Rough figures, taken from calculations and perturbed at random

Task: estimate the approximate HSE06 result for Ba on the Hf site next to F in place of one O atom in monoclinic HfO2 (remark: the host may rearrange around Ba_Hf(0)).
Answer: binding energy (positive if they attract) (between neutral defects) 4.56 eV

Task: estimate the approximate HSE06 result for a complex of Ga substituting for Si and an interstitial O atom at nearest-neighbour separation in 4H-SiC.
Answer: reaction energy gain for Ga_Si(0) + O_i(+1) → Ga_Si–O_i(+1) 1.53 eV